{"compound": "cubic CdTe(110)/hexagonal PbI₂(0001) [4H polytype] interface", "method": "ML-r2SCAN+rVV10 with HSE06 band edges", "valence offset (film less substrate) [eV]": 1.12}
{"compound": "Pnma SrY2O4(001) on P-421m BaS3(001)", "method": "ML-r2SCAN+rVV10 with HSE06 band edges", "valence offset (film less substrate) [eV]": -1.00}